Estimated by a model fitted to DFT

Calculations on Ag on Si's site next to Sn on Si's site in diamond cubic Si (Fd-3m) with ML-estimated HSE yield a pair binding energy (positive if bound) for Ag(Si)^{•} + Sn(Si)^{×} ⇌ (Ag(Si)-Sn(Si))^{•} of 0.34 eV.
With surrogate HSE, we obtain for nitrogen replacing oxygen adjacent to sulfur replacing oxygen in alpha-SnO a pair binding energy (positive if bound) for N(O)′ + S(O)^{×} + h⁺ ⇌ (N(O)-S(O))^{×} of 0.27 eV.
Calculations on potassium replacing calcium adjacent to phosphorus replacing fluorine in cubic CaF2 with ML-predicted HSE (remark: shallow levels aren't counted) yield a (0/-) CTL above the VBM of 4.53 eV.
Calculations on a nitrogen vacancy adjacent to an interstitial manganese atom in wurtzite AlN (P6_3mc) with ML-predicted HSE yield a pair binding energy (positive if bound) for V(N)′ + Mn(i)^{×} ⇌ (V(N)-Mn(i))′ of 2.48 eV.
Calculations on K on Ge's site next to interstitial H in α-quartz GeO2 (P3121) with ML-HSE (remark: shallow levels aren't counted) yield a (2+/+) CTL above the VBM of 0.73 eV.
Calculations on diffusion of nitrogen-site selenium via nitrogen vacancies in zinc blende BN (F-43m) (-2 charge state) with ML-estimated r²SCAN yield a migration barrier of 7.2 eV.
Calculations on interstitial carbon adjacent to an interstitial lithium atom in 4H-SiC with ML-estimated HSE yield a pair binding energy (positive if bound) for C(i)′ + Li(i)^{•} ⇌ (C(i)-Li(i))^{×} of 1.93 eV.
With ML-estimated HSE, we obtain for germanium replacing gallium adjacent to interstitial gallium in monoclinic Ga2O3 (remark: shallow levels aren't counted) a (4+/2+) CTL above the VBM of 3.11 eV.